Crystal  Functional  Specific interfacial energy [J m-2]
NbNi3 on InGaP2(001)  ML-r2SCAN meta-GGA  0.35
VIr$_{3}$/Si(110) interface  ML-r2SCAN meta-GGA  -0.18
IrSi/β-Ga$_{2}$O$_{3}$($\bar{2}$01) interface  ML-r2SCAN meta-GGA  0.62
YSb on InGaP2(001)  ML-r2SCAN meta-GGA  -0.01
Pt$_{3}$In/AlGaN$_{2}$(10$\bar{1}$0) interface  ML-r2SCAN meta-GGA  1.56
RuB$_{2}$/Cd$_{2}$SeTe(001) interface  ML-r2SCAN meta-GGA  1.58
NbB/β-Ga$_{2}$O$_{3}$($\bar{2}$01) interface  ML-r2SCAN meta-GGA  0.38
PtSi/diamond(110) interface  ML-r2SCAN meta-GGA  3.90
Sr/diamond(001) interface  ML-r2SCAN meta-GGA  3.55
CaAl$_{2}$/c-BN(001) interface  ML-r2SCAN meta-GGA  3.10
Au2Bi on O-terminated diamond(001)  ML-r2SCAN meta-GGA  -1.10
ZrGa2 on InAlP2(001)  ML-r2SCAN meta-GGA  0.35
AuSb$_{2}$/AlGaN$_{2}$(000$\bar{1}$) interface  ML-r2SCAN meta-GGA  1.94
PtBi/BAs(110) interface  ML-r2SCAN meta-GGA  0.99
Be$_{4}$B/ZnS(110) interface  ML-r2SCAN meta-GGA  1.06
NiAs$_{2}$/GaN(000$\bar{1}$) interface  ML-r2SCAN meta-GGA  1.78
TaPd2 on AlGaN2(000-1)  ML-r2SCAN meta-GGA  1.72
TiZn$_{2}$/CdS(10$\bar{1}$0) interface  ML-r2SCAN meta-GGA  0.10
MoSi2 on Ga2AsP(001)  ML-r2SCAN meta-GGA  1.93
WC/SiGe(110) interface  ML-r2SCAN meta-GGA  2.44
Y$_{2}$C/InAlAs$_{2}$(110) interface  ML-r2SCAN meta-GGA  -1.41
ScSb/Si(111) interface  ML-r2SCAN meta-GGA  0.69
Hf$_{2}$Ga/ZnO(000$\bar{1}$) interface  ML-r2SCAN meta-GGA  -5.34
TiGa3 on InGaP2(110)  ML-r2SCAN meta-GGA  0.90